Rough figures, taken from calculations and perturbed at random.

For the charge-state transition level (1-/2-) referenced to the VBM for Al on Hf's site next to Ta on Hf's site in monoclinic HfO2 (P21/c), the approximate DFT-r2SCAN value is 4.34 eV.
For the O_i-H_i associate in β-silicon nitride (remark: the host may rearrange around H_i–O_i(-1)), the charge-state transition level (1-/3-) referenced to the VBM at the approximate PBE0 level of theory is about 5.86 eV.
For the charge-state transition level (0/1-) referenced to the VBM of Ge vacancy in zinc-blende SiGe (F-43m, an ordered alloy) (remark: v_Ge(0) can rearrange into a lower defect; v_Ge(-1) can rearrange into a lower defect), approximate DFT-r2SCAN yields 0.24 eV.
Estimated charge-state transition level (2-/3-) referenced to the VBM for Hf on La's site next to a vacancy of La in hexagonal La2O3 (P-3m1) (approximate DFT-HSE06): about 5.33 eV.
